C10H14N8O2 [P-1] by ML-r²SCAN+rVV10 => predicted band gap 3.3 eV
Ho3 In2 Pd6 [Pna2₁] by ML-r2SCAN (remark: 4f levels left out) => predicted band gap 0.0 eV
La2TaAg4PdPt3Rh [P1] by ML-r2SCAN => predicted band gap 0.0 eV
Ru1 Te1 Ti1 [F-43m] by ML-r2SCAN => predicted band gap 1.0 eV
HfV3 [Pmmn] by ML-r2SCAN => predicted band gap 0.0 eV
Be4 Mo1 Ti1 [I4mm] by ML-r2SCAN => predicted band gap 0.0 eV
Pt4 Sc5 Ti1 [P4/mmm] by ML-r2SCAN => predicted band gap 0.0 eV
ordered Rb₀.₇₅K₀.₂₅BF₄ [P2₁/m] by ML-r2SCAN => predicted band gap 7.7 eV
Gd1 Nb2 O9 W2 [Cmmm] by ML-r2SCAN => predicted band gap 0.0 eV
La2NbRh3W12 [P6/mmm] by ML-r2SCAN => predicted band gap 0.0 eV
Be3 Si1 W2 [P6₃/mmc] by ML-r2SCAN => predicted band gap 0.0 eV
As1 Mo1 [Pnma] by ML-PBEsol => predicted band gap 0.0 eV